crystal & symmetry & case & theory & result \\
\hline
AcMg2NbN4 & Pmn21 & (010) surface & ML-r²SCAN & filled surface states above valence top 0.388 eV \\
Zr2Ir3Al & P63/mmc & - & ML-r²SCAN & daylight through a 10 nm film 18.8 % \\
BaSi(SiH) & Cmc2₁ & - & ML-r²SCAN+rVV10 and r²SCAN & largest shear d 7.8 pC/N \\
I-42m Cu2HgSiTe4(001) on I-43m Li3NbO4(100) & - & - & ML-r²SCAN+rVV10 & interface dipole 0.75 eV \\